1. a-Si₃₅Te₂₄Sb₂₂Ge₁₉: ML-r2SCAN+rVV10 (remark: a learned potential made the glass) formation energy relative to the pure elements 0.13 eV/atom
2. Sc₅LuK₂Te₁₀ (Pm, #6): ML-r2SCAN meta-GGA average LTC at 300 K excluding isotope scattering, from r2SCAN Boltzmann transport calculations 1.26 W/(m·K)
3. a-Ga₃₈Se₃₇Te₂₅: ML-HSE06 hybrid DFT (remark: a learned potential made the glass) estimated band gap excluding tail states 2.09 eV
4. TbTlTe₂ (R3̄m, #166): ML-r2SCAN+rVV10 (remark: without LO-TO splitting) highest optical phonon frequency at Γ 140 1/cm
5. a-S₆₇Si₂₇Te₆: ML-r2SCAN meta-GGA (remark: a learned potential made the glass) DC dielectric constant 5.18
6. KY3F10 (Fm-3m), La on Y's site, in the growth that favours it most: ML-r2SCAN with HSE06 band edges (remark: further charges may be stable) energy of defect formation with the Fermi level at the gap centre 0.15 eV
7. Pr8YGa (P-3m1), (0001) surface: ML-DFT-LDA E_vac − EF 3.43 eV
8. Ba2Ag2NiO2S2 (I4/mmm), (112) surface, from the bulk band edges: ML-r2SCAN meta-GGA VBM depth below vacuum 4.26 eV
9. Ba₆Mg₁₈Ge₈Sb₆Au₁₁ (P4mm, #99): ML-r2SCAN meta-GGA plasma frequency 2.79 eV
10. amorphous In16Se69S15: ML-r2SCAN meta-GGA (remark: a learned potential made the glass) DC dielectric constant 12.5
11. BaMnO2 (C2/m): ML-r2SCAN+U and HSE06 ε∞ 3.96
12. V₂Zr₂C₃(100) surface (C2/m, #12): ML-r2SCAN meta-GGA specific surface energy 2.97 J m-2